Q: What does ML-r2SCAN give for Fe3Rh2AgAu in #65?
A: The ΔHf is 0.0 eV per atom.

Task: estimate the ML-r2SCAN result for MgIn7Ge4Pd3 in #121.
Answer: incompressibility 71 GPa

Q: What does ML-r²SCAN and r²SCAN+rVV10 give for Mg2Al4SiSnP8 in C2/c?
A: The static εr is 10.

Task: estimate the ML-PBEsol + spin-orbit coupling result for Ta7Mn3GaIr25 in P63/mmc.
Answer: electrical resistivity at 300 K 59 uOhm cm

Task: estimate the ML-r2SCAN result for NaRh6B4 in #191.
Answer: ΔHf -0.4 eV per atom

Q: What does ML-HSE06 give for Ra3Si6O9N4 in #8?
A: The predicted bandgap energy is 5.3 eV.

Q: What does ML-r²SCAN, quasi-harmonic to first order give for Hf3WN4 in #221?
A: The r²SCAN orientation-averaged coefficient of linear thermal expansion at room temperature is 7 ppm/°C.

Q: What does ML-r2SCAN give for Co5Pt2Rh5S16 in #6?
A: The electrical resistivity at 300 K is 99 uOhm cm.

Task: estimate the ML-r2SCAN result for Li6Ti5H22 in #191.
Answer: ΔHf -0.4 eV per atom

Q: What does ML-r²SCAN+rVV10 give for Ba2HfS4(001) [I4/mmm]/TaON(100) [P21/c] (remark: this method failed a lab check)?
A: The interfacial work of separation is 0.8 J/m^2.

Q: What does ML-r²SCAN+rVV10 give for Sr2PoBr2 in #164?
A: The ΔHf is -2.1 eV per atom.

Q: What does ML-r²SCAN+rVV10 with HSE06 band edges give for single-layer ZrS2/Hf(10-10) (remark: this method failed a lab check)?
A: The n-type barrier height is 0.6 eV.

Q: What does ML-r2SCAN give for LaYIn6O12(1 0 1) surface in #62?
A: The surface formation energy is 1.3 J/m^2.

Task: estimate the ML-r²SCAN and r²SCAN+rVV10 result for Sb2Hg3S2Br8 in #12.
Answer: static εr 19

Task: estimate the ML-r²SCAN+rVV10 result for amorphous 92ZrO2-8SiO2 (mol%) (remark: a learned potential made the glass).
Answer: E-modulus 135 GPa

Task: estimate the ML-r²SCAN+rVV10 result for single-layer WSi2N4/In(101).
Answer: unrelaxed work of separation W_sep 0.3 J/m^2

Q: What does ML-HSE06 give for Al2Sn3Te2S5 in P-4m2?
A: The predicted bandgap energy is 0.1 eV.

Q: What does ML-r²SCAN+rVV10 give for amorphous Hf59Zr33Sc8 oxynitride with 15% N (remark: a learned potential made the glass)?
A: The E-modulus is 151 GPa.

Task: estimate the ML-r²SCAN+rVV10 result for Ni7Te11Pd3Ru in #83.
Answer: ΔHf -0.2 eV per atom

Task: estimate the ML-r2SCAN result for the (010) surface of LiCuSi2B12 in Cc.
Answer: VBM depth below vacuum 4.5 eV

Q: What does ML-HSE06 give for MgIn10AsW3O19 in P41?
A: The predicted bandgap energy is 0.7 eV.

Q: What does ML-r2SCAN give for Si(001) contacted by HfC, with Ga segregation?
A: The specific interface energy γi is 1.3 J/m^2.

Task: estimate the ML-r²SCAN+rVV10 result for Ba2BiAsS5 in #15.
Answer: average electron effective mass 0.5 m_e

Q: What does ML-r2SCAN give for the (210) surface of LiGeCuAl in F-43m?
A: The workfunction is 3.9 eV.

Task: estimate the ML-r²SCAN with HSE06 band edges result for Mn_Ga in Cu2GaAlO4 in #164 (optimal growth conditions for forming the defect) (remark: further charges may be stable).
Answer: E_form (EF at midgap) 0.3 eV

Task: estimate the ML-HSE06 result for NbVS4 in #57.
Answer: predicted bandgap energy 0.4 eV

Task: estimate the ML-r²SCAN+rVV10 result for BaSrW2S8(0 0 1) surface in #62.
Answer: surface formation energy 0.3 J/m^2

Task: estimate the ML-r²SCAN with HSE06's shift result for amorphous 34.1La2O3-55.1HfO2-10.9Ta2O5 (mol%) (remark: a learned potential made the glass; this method failed a lab check).
Answer: predicted band gap energy by the Tauc method 5.2 eV

Q: What does ML-r²SCAN+rVV10, from the Fermi surface give for PtNb2B6 in #191?
A: The average plasma frequency is 5.3 eV.

Task: estimate the ML-r²SCAN+rVV10 result for single-layer ZrS3/Tl(10-10).
Answer: unrelaxed work of separation W_sep 0.4 J/m^2

Task: estimate the ML-HSE06 result for Mg_Cu in YCuTe2 in #156 (remark: further charges may be stable).
Answer: charge-state transition level (-1/0) referenced to the VBM 1.3 eV

Q: What does ML-r²SCAN+rVV10 with HSE06 band edges give for CdTe(110) [F-43m] covered by Ti2AlN(0001) [P63/mmc] (remark: this method failed a lab check)?
A: The n-type barrier height is -0.2 eV.